(111) CuAu5Se8 surface (space group F-43m, #216) by ML-RPBE => E_ads(N) from RPBE 2.19 eV
(010) CrNiGa2 surface (space group Cmcm, #63) by ML-r2SCAN meta-GGA => DFT-r2SCAN OOH adsorption energy 3.12 eV
(010) CoInSe surface (space group Pbca, #61) by ML-RPBE => E_ads(C) from RPBE 3.49 eV
(110) ZrNb4Sb4 surface (space group I4/m, #87) by an ML model of the study of adsorption in HSE06 (starting from r²SCAN's structures) => H2O adsorption energy (HSE06) -0.72 eV
(201) FeCoSn6 surface (space group Cmmm, #65) by ML-r2SCAN meta-GGA => DFT-r2SCAN NH3 adsorption energy -0.82 eV
(001) CsCu2Sb surface (space group P4/nmm, #129) by ML-RPBE => E_ads(H) from RPBE 0.47 eV
(111) BaLu2Se4 surface (space group P2/m, #10) by an ML model of the study of adsorption in HSE06+D4 (starting from r²SCAN's structures) => ΔE_ads of S (HSE06-D4) -0.12 eV
Pb2Sc7N6 (space group P63/mmc), (10-12) surface by ML-RPBE => E_ads(H) from RPBE -0.77 eV
(151) LaCo5Si3 surface (space group Cmcm, #63) by ML-r2SCAN meta-GGA => H adsorption energy (r2SCAN) -0.91 eV
(10-11) Sn3S4 surface (space group R-3m, #166) by an ML model of the study of adsorption in HSE06+D4 (starting from r²SCAN+rVV10's structures) => ΔE_ads of S (HSE06-D4) 0.34 eV
TaV2C (space group C2221), (110) surface by ML-RPBE => E_ads(H) from RPBE -1.02 eV
(31-1) Li4Mn2Ga2Si2Se11 surface (space group C2/m, #12) by ML-RPBE => E_ads(H) from RPBE 0.23 eV
(0001) BaLa3Fe4Si8Pd4 surface (space group P63/mmc, #194) by an ML model of the study of adsorption in HSE06+D4 (starting from r²SCAN+rVV10's structures) => ΔE_ads of O (HSE06-D4) -1.49 eV
(0001) Fe9GaGe2 surface (space group P63/mmc, #194) by ML-RPBE => *CH3 adsorption energy ΔE from RPBE 0.58 eV
(100) YbNi4In surface (space group F-43m, #216) by an ML model of the study of adsorption in HSE06 (starting from r²SCAN's structures) => NH3 adsorption energy (HSE06) -0.88 eV
Ru9Al7Ge8 (space group Fm-3m), (311) surface by ML-RPBE => E_ads(H) from RPBE -0.51 eV
C16H14N2OS (space group P21), (20-1) surface by an ML model of the study of adsorption in HSE06 (starting from r²SCAN's structures) => CO adsorption energy (HSE06) -0.11 eV
(100) Pt3P2 surface (space group C2/c, #15) by ML-RPBE => E_ads(H) from RPBE -0.20 eV
(001) Ag3InGeO5 surface (space group C2/m, #12) by ML-RPBE => E_ads(N) from RPBE 2.83 eV
(101) Ca2Hf26PtAuN36 surface (space group Pm, #6) by an ML model of the study of adsorption in HSE06 (starting from r²SCAN's structures) => OH adsorption energy (HSE06) -0.64 eV
(01-18) AgBiS2 surface (space group R-3m, #166) by ML-RPBE => *CH3 adsorption energy ΔE from RPBE 1.46 eV
(021) LiPtCu2 surface (space group Cmmm, #65) by an ML model of the study of adsorption in HSE06+D4 (starting from r²SCAN's structures) => adsorption energy E_ads of HCOO calculated using HSE06 with the D4 dispersion correction -2.51 eV
(010) Sc3NiAl surface (space group Cmcm, #63) by an ML model of the study of adsorption in HSE06+D4 (starting from r²SCAN's structures) => ΔE_ads of H (HSE06-D4) -1.03 eV
(104) MgMnCu4Zn2 surface (space group P4/mmm, #123) by an ML model of the study of adsorption in HSE06 (starting from r²SCAN's structures) => E_ad of O using HSE06 -0.38 eV
(031) Sc2ZrGe3 surface (space group Pnma, #62) by ML-RPBE => *CO adsorption energy ΔE from RPBE -0.99 eV
(0001) ReAu11Bi6Sb12Hg6 surface (space group P-3, #147) by ML-RPBE => *COOH adsorption energy ΔE from RPBE -0.02 eV
(102) NbSbAl2 surface (space group P4/mmm, #123) by ML-RPBE => *OH adsorption energy ΔE from RPBE -0.90 eV
(114) Cr2UO6 surface (space group P-4m2, #115) by ML-RPBE => E_ads(H) from RPBE -0.88 eV
(001) TiTa2MoC4 surface (space group P21/m, #11) by an ML model of the study of adsorption in HSE06 (starting from r²SCAN's structures) => E_ad of S using HSE06 -0.93 eV
La2SnO5 (space group Pnma), (100) surface by ML-r2SCAN meta-GGA => DFT-r2SCAN OH adsorption energy 1.14 eV
(0001) Mn6VO12 surface (space group R-3, #148) by an ML model of the study of adsorption in HSE06 (starting from r²SCAN+rVV10's structures) => E_ad of S using HSE06 0.69 eV
(001) KAlSi surface (space group P4/nmm, #129) by ML-RPBE => E_ads(O) from RPBE -0.18 eV